formula	space group	theory	modulus of elasticity in shear [GPa]
LiLa₂Ce₂SnIr	Fm3̄m, No. 225	ML-DFT-r2SCAN	26